Surrogate-model predictions

C (Fd-3m), Cr_C bound to a nearest-neighbour C vacancy [-1], diamond-cubic; ML-estimated r2SCAN; rate-limiting migration barrier: 7.36 eV
monoclinic ZrO2, Ba_Zr-Y_Zr complex; surrogate HSE06; binding energy at E_F = the host's own trapped hole's level: 0.28 eV
zinc-blende InP, Cl replacing a P atom paired with N replacing a P atom; ML-HSE06; binding energy when E_F lies at the conduction band's bottom: 0.27 eV
Si2N2O (Cmc21), Si replacing a N atom paired with Y at a Si site; ML-predicted HSE06; binding energy (positive if they attract) (Si_N(+2) + Y_Si(+1) → Si_N–Y_Si(+3)): 4.45 eV
α-Al2O3, Li at a site normally held by Al next to Sn on the Al sublattice; ML-HSE06; binding energy at E_F = mid-gap: 1.2 eV
monoclinic HfO2 (P21/c), As on the Hf sublattice in the first coordination shell of the S-on-O substitution; ML-predicted HSE06; E_B (neutral): 1.28 eV
rutile TiO2, interstitial N atom and Si at a site normally held by Ti on neighbouring sites; ML-HSE06 (remark: shallow levels aren't counted); 0/-1 charge-state transition energy above the VBM: 2.11 eV
bixbyite In2O3, Re on In's site next to a vacancy of In; estimated HSE06 (remark: shallow levels aren't counted); transition level above valence band (+3/+1): 1.04 eV
quartz-type GeO2, extra H atom between lattice sites as a nearest neighbour of Mg substituting for Ge; estimated HSE06 (remark: shallow levels aren't counted); transition level for 0/-1 relative to the VBM: 2.19 eV
GaN (P63mc), tellurium migration by the interstitial mechanism, wurtzite, charge +2; ML-r2SCAN; diffusion barrier: 1.2 eV
MgO (Fm-3m), C_i-Li_i complex; ML-predicted HSE06 (remark: shallow levels aren't counted); ε(+5/+3) above the valence band maximum: 1.15 eV
HfZrO4 (Pc), boron replacing a zirconium atom next to a hydrogen interstitial, an ordered alloy; estimated HSE06; neutral complex dissociation energy: 5.39 eV
3C-SiC, F atom at an interstitial site beside a B_Si substitution; estimated HSE06 (remark: shallow levels aren't counted); E(+1/0) − E_VBM: 0.1 eV
monoclinic Ga2O3, Nb on Ga's site next to interstitial N; ML-predicted HSE06; binding energy for Nb_Ga(+2) + N_i(0) → Nb_Ga–N_i(+2): 0.27 eV
wurtzite AlN, Mn on Al's site next to Si on N's site; surrogate HSE06; binding energy (positive if they attract) (Mn_Al(-1) + Si_N(-1) → Mn_Al–Si_N(-2)): -0.26 eV
InGaZnO4, Ta on interstitial sites with charge +3, ordered crystalline; estimated HSE06; migration enthalpy: 1.18 eV
zircon, ZrSiO4, beryllium on the zirconium site paired with substitutional scandium on the zirconium sublattice; ML-predicted HSE06; charge-neutral pair binding energy: 0.87 eV
β-Si3N4, nearest-neighbour pair of interstitial O and the C interstitial; ML-estimated HSE06 (remark: shallow levels aren't counted); E(0/-1) − E_VBM: 3.11 eV
silicon, cobalt interstitial next to a Mn_i interstitial; surrogate HSE06; charge-conserving binding energy for Co_i(0) + Mn_i(0) → Co_i–Mn_i(0): 0.75 eV
bulk hexagonal BN, one Li atom in place of a host B atom paired with substitutional Mg on the B site at nearest-neighbour distance; estimated HSE06; association energy for Li_B(0) + Mg_B(+1) → Li_B–Mg_B(+1): 2.77 eV
2H-WSe2 (P63/mmc), Nb on W's site next to Zr on W's site; ML-estimated HSE06; neutral-state association energy: 0.13 eV
wurtzite BeO, Cl on O's site next to Ga on Be's site; ML-HSE06; association energy for Cl_O(+1) + Ga_Be(+1) → Cl_O–Ga_Be(+2): -0.75 eV
zincite (ZnO), In_Zn-Cu_i pair; ML-HSE06; binding energy (positive if they attract) (In_Zn(+1) + Cu_i(+1) + 2 e⁻ → In_Zn–Cu_i(0)): -0.47 eV
diamond-cubic Ge (Fd-3m), substitutional Be on the Ge site next to In at a site normally held by Ge; estimated HSE06 (remark: shallow levels aren't counted); -2/-3 charge-state transition energy above the VBM: 0.5 eV
zinc-blende ZnS (F-43m), Nb in place of one Zn atom beside substitutional Fe on the Zn sublattice; ML-estimated HSE06 (remark: shallow levels aren't counted); +1/0 thermodynamic level below the CBM: 0.88 eV
LiTaO3, S_O-V_O pair, q = 0, rhombohedral; ML-r2SCAN; migration enthalpy: 3.47 eV
GaSb (F-43m), Zr interstitial, q = 0, zinc-blende; surrogate r2SCAN; migration energy: 1.41 eV
tetragonal SrTiO3 (I4/mcm), Cd on Sr's site next to interstitial Ti; ML-estimated HSE06; pair binding energy for a Fermi level at the host's own trapped hole's level: 0.67 eV
molybdenite (MoS2) (P63/mmc), first-neighbour pair formed by P on the S sublattice and Hf substituting for Mo; surrogate HSE06 (remark: shallow levels aren't counted); -1/-2 thermodynamic level below the CBM: 0.68 eV
fluorite CaF2, O on F's site next to a vacancy of Ca; ML-predicted HSE06; pair binding energy (O_F(-1) + v_Ca(-2) → O_F–v_Ca(-3)): -0.96 eV
alpha-quartz SiO2 (P3221), P occupying one O site and a single Ca atom replacing Si on neighbouring sites; ML-predicted HSE06; complex binding energy for total charge -1: 3.59 eV
rhombohedral LaAlO3, one Ca atom in place of a host Al atom adjacent to the Y-on-Al substitution; estimated HSE06 (remark: shallow levels aren't counted); +2/+1 ionization level above the VBM: 0.26 eV